{"compound": "(101)-oriented SnSc2 surface", "space_group": "Pnma, #62", "method": "ML-DFT-r2SCAN", "E_vac − EF [eV]": 3.63}